Task: estimate the ML-r2SCAN+U and HSE06 result for the lanthanum zinc silver oxide La4ZnAg2O12 (P-1).
Answer: electronic permittivity 5.00

Q: What does ML-r2SCAN meta-GGA give for the barium zinc tantalum oxide Ba7ZnTa32O88 (P312)?
A: The electronic permittivity by r2SCAN is 4.11.

Q: What does ML-r2SCAN meta-GGA give for PaKO2S (P4mm)?
A: The electronic permittivity is 4.37.

Q: What does ML-r2SCAN meta-GGA give for MgZnAl2SnTe3 (Pc)?
A: The electronic permittivity by r2SCAN is 8.4.

Task: estimate the ML-HSE06 hybrid DFT result for O2PbF5 (P-1).
Answer: electronic permittivity 2.68

Task: estimate the ML-HSE06 hybrid DFT result for ZnSrFe4O8 (Pmc21).
Answer: electronic permittivity 4.02

Task: estimate the ML-r2SCAN meta-GGA result for BiZn2O6As (C2/c).
Answer: electronic permittivity by r2SCAN 4.04

Q: What does ML-r2SCAN meta-GGA give for Tc3SeI3Br4 (P3m1)?
A: The electronic permittivity by r2SCAN is 7.42.